ML-r2SCAN with HSE06 band edges gives the point defect H_{i} in zinc tin nitride [I-42d, #122] (under the most favorable growth conditions for the defect) (remark: further charges may be stable) a midgap formation energy of 0.3 eV.
ML-r2SCAN predicts that rubidium monosilicide [P-43n, #218] has a formation energy of -0.1 eV per atom.
ML-r2SCAN gives GaNi3Bi3Pd9 [P4/mmm] a plasma frequency ωp of 3.2 eV.
an ML model of a learned potential predicts that amorphous La–Si–Y–Ti–O–N (16.3 at.% La, 15.1 at.% Si, 6.9 at.% Y, 2.5 at.% Ti, 37.3 at.% O and 21.9 at.% N) has a ρ of 4.9 g/cc.
ML-r2SCAN gives amorphous Hf68Ni32 oxide (remark: a learned potential made the glass) a DC dielectric constant of 18.
ML-r2SCAN gives Ba8Cu9Ni3O24Tb4 [P4/mmm, #123] a formation energy of -2.2 eV per atom.
ML-r2SCAN+D3 predicts that amorphous GaGeSiSeS (atomic ratio Ga:Ge:Si:Se:S = 5:25:6:55:9) (remark: a learned potential made the glass) has an energy of formation per atom of -0.3 eV per atom.
ML-r2SCAN gives amorphous CoYZr (atomic ratio Co:Y:Zr = 83:9:8) (remark: a learned potential made the glass) a ΔE_form of 0.0 eV per atom.